La(001) on MgF2(100) (rutile structure) by ML-r2SCAN+rVV10 with HSE06 band edges → electron barrier height 1.57 eV